Values estimated by a neural network for known or invented materials (not simulated directly).

crystal	space group	functional	logarithmic volume derivative of the magnetic moment
Ca<sub>2</sub>MnMoO<sub>6</sub>	P2<sub>1</sub>/c, monoclinic	ML-r²SCAN+U	0.12